These calculated values have been blurred a little, so none is exact

According to approximate DFT-HSE06, a vacancy–Ge defect pair (V_O–Ge_Zr) in monoclinic zirconia has a (−1/−2) CTL above the VBM of 5.21 eV. According to approximate DFT-HSE06, a P–Nb defect pair (P_Se–Nb_W) in 2H-tungsten diselenide has an Eb (positive means attraction) for neutral pair from neutral constituents of -0.34 eV. At the approximate DFT-HSE06 level, La on Al's site next to Zr on Al's site in α-Al2O3 (R-3c) shows an Eb (positive means attraction) for Fermi energy at mid-gap of 0.4 eV. At the approximate DFT-HSE06 level, a F–Al defect pair (F_i–Al_Si) in low quartz (silica) (remark: Al_Si–F_i(0) can rearrange into a lower defect; Al_Si–F_i can rearrange into a lower defect) shows a (+1/0) CTL above the VBM of -0.21 eV.